Surrogate-model predictions

At the estimated DFT-HSE06 level, the cobalt–copper complex (Co_i–Cu_i) in 2H-tungsten disulfide (remark: shallow levels aren't counted) shows an ε(+2/+1) − Ev of 0.75 eV.
At the ML-DFT-HSE06 level, a defect pair of a silicon substitutional on hafnium and interstitial vanadium in ferroelectric orthorhombic hafnium oxide (remark: shallow levels aren't counted) shows an ε(+1/0) − Ev of 4.19 eV.
According to ML-DFT-HSE06, Sr on Hf's site next to a vacancy of Zr in HfZrO4 in Pc (an ordered alloy) (remark: shallow levels aren't counted) has an ε(0/-2) − Ev of 1.47 eV.
At the ML-predicted DFT-HSE06 level, the potassium–phosphorus complex (K_Si–P_Si) in sinoite (disilicon dinitride oxide) (remark: shallow levels aren't counted) shows an Ec − ε(0/-1) of 4.41 eV.